Calculated results with some random noise added

We ran approximate HSE06 on N on C's site next to a vacancy of C in 4H-SiC [P63mc] and found that its pair binding energy (N_C⁺ + V_C⁺ -> (N_C–V_C)²⁺, positive means attraction) is -0.08 eV. When the In_Hf–F_O complex in m-hafnium(IV) oxide is calculated with approximate HSE06, the pair binding energy (neutral pair from neutral constituents, positive means attraction) is 5.96 eV. When the Nb_Mo–C_S complex in 2H-moly disulfide is calculated with approximate HSE06, the pair binding energy (C_S⁰ + Nb_Mo⁻ -> (C_S–Nb_Mo)⁻, positive means attraction) is -0.29 eV. We ran approximate HSE06 on the Y_Hf–N_O complex in ordered Hf₀.₅Zr₀.₅O₂ [Pc, no. 7] (an ordered alloy) and found that its pair binding energy (EF = Ev + Eg/2, positive means attraction) is -0.29 eV. When Al on Si's site next to Mg on Si's site in beta-Si3N4 [P63/m] is calculated with approximate HSE06, the pair binding energy (Al_Si⁻ + Mg_Si⁻ -> (Al_Si–Mg_Si)²⁻, positive means attraction) is -0.02 eV. We ran approximate HSE06 on the V_P–V_Ga complex in gallium monophosphide (remark: v_Ga can rearrange into a lower defect; v_P can rearrange into a lower defect) and found that its pair binding energy (V_Ga⁻ + V_P⁺ -> (V_Ga–V_P)⁰, positive means attraction) is 2.36 eV. We ran approximate HSE06 on the Y_Ti–Nb_Ti complex in anatase titanium(IV) oxide [I4₁/amd, no. 141] (remark: the host may rearrange around Nb_Ti–Y_Ti(+2); the host may rearrange around Y_Ti(+1)) and found that its pair binding energy (Nb_Ti⁺ + Y_Ti⁺ -> (Nb_Ti–Y_Ti)²⁺, positive means attraction) is 0.12 eV. We ran approximate HSE06 on the V_N–V_B complex in hexagonal boron nitride (remark: the host may rearrange around v_B–v_N(+2); v_B can rearrange into a lower defect) and found that its pair binding energy (p-type limit, EF = Ev, positive means attraction) is 3.81 eV.